Machine-learning estimates, not calculations

Calculations on lithium selenide (110) deposited on indium phosphide (100) with surrogate r2SCAN+rVV10 yield a work of separation of 0.65 J/m².
With surrogate r2SCAN+rVV10, we obtain for scandium antimonide (100) deposited on gold (110) a work of separation of 1.7 J/m².
With surrogate r2SCAN+rVV10, we obtain for potassium (110) deposited on Ni₂In₃ (01-11) a work of separation of 1.01 J/m².
Calculations on ZnO₂H₂ (001) deposited on zinc metasilicate (100) with surrogate r2SCAN+rVV10 yield a work of separation of 1.49 J/m².